Estimates for ideal, clean interfaces

formula & method & remark & work of separation (WoS) [J/m^2] \\
\hline
anti-ThCr2Si2-type Gd2BiO2(101) on hexagonal LiPd(0001) & ML-r2SCAN+rVV10 & - & 1.58 \\
cubic ZnS(110) on tetragonal CuAlSe2(110) & ML-r2SCAN+rVV10 & - & 1.25 \\
chalcopyrite CuInTe2(103) on zircon-type CaCrO4(101) & ML-r2SCAN+rVV10 & - & 0.69 \\
Pm-3m ZrRu(110) on P63/m LaBr3(10-10) & ML-r2SCAN+rVV10 & this method failed a lab check: work of separation & 0.72 \\
trigonal GaPO4(10-10) on rhombohedral Fe2O3(01-12) & ML-r2SCAN+rVV10 & - & 0.81 \\
monoclinic Ga2O3(100) on cubic Ge(110) & ML-r2SCAN+rVV10 & - & 0.37 \\
D8m V5Si3(101) on tetragonal FePt(101) & ML-r2SCAN+rVV10 & - & 4.33 \\
orthorhombic Sc2Se3(001) on mullite-type Bi2Al4O9(010) & ML-r2SCAN+rVV10 & - & 0.43 \\
B1 NaI(110) on cubic InSb(100) & ML-r2SCAN+rVV10 & - & 0.37 \\
orthorhombic Hf3AlN(001) on orthorhombic YSi(010) & ML-r2SCAN+rVV10 & - & 1.9 \\
Cmce P(010) on P63/mmc BN(0001) & ML-r2SCAN+rVV10 & - & 0.34 \\
fluorite-type DyH2(110) on orthorhombic Ag3Sn(100) & ML-r2SCAN+rVV10 & - & 1.42 \\
tetragonal MoO2(100) on cubic Ar(111) & ML-r2SCAN+rVV10 & this method failed a lab check: work of separation & 0.15 \\
tetragonal Ta3B2(111) on hexagonal Tb(10-11) & ML-r2SCAN+rVV10 & - & 3.72 \\
cubic PtAl(110) on rhombohedral Ni3C(01-12) & ML-r2SCAN+rVV10 & - & 3.73 \\
tetragonal WSi2(110) on trigonal Ta2C(0001) & ML-r2SCAN+rVV10 & - & 5.15 \\
Fm-3m Ar(111) on P63mc CuI(10-10) & ML-r2SCAN+rVV10 & - & 0.13 \\
rhombohedral RbSmSe2(10-14) on monoclinic SrBi2O4(100) & ML-r2SCAN+rVV10 & - & 0.37 \\
WC-type MoP(10-11) on orthorhombic BiTi8O7(010) & ML-r2SCAN+rVV10 & - & 2.69 \\
cubic NbO(100) on cubic LuMg(100) & ML-r2SCAN+rVV10 & - & 2.63 \\
cubic Si(111) on hexagonal GaS(0001) & ML-r2SCAN+rVV10 & - & 0.33 \\
L21 Co2MnSn(110) on cubic Fe(100) & ML-r2SCAN+rVV10 & - & 4.11 \\
antiperovskite Ti3InN(100) on rock-salt NiO(100) & ML-r2SCAN+rVV10 & this method failed a lab check: work of separation & 3.32 \\
rhombohedral PdCoO2(01-12) on orthorhombic BaCO3(001) & ML-r2SCAN+rVV10 & this method failed a lab check: work of separation & 0.38 \\